Machine-learning estimates, not calculations

Task: estimate the ML-estimated DFT-HSE06 result for Cl on C's site next to Ga on Si's site in 3C-SiC (F-43m).
Answer: E_bind (Cl_C³⁺ + Ga_Si⁻ -> (Cl_C-Ga_Si)²⁺, > 0 is attractive) 2.12 eV

Q: What does surrogate DFT-HSE06 give for the N-Na pair (N_O–Na_i) in baddeleyite-type hafnia?
A: The E_bind (N_O⁴⁺ + Na_i⁺ -> (N_O-Na_i)⁵⁺, > 0 is attractive) is -0.46 eV.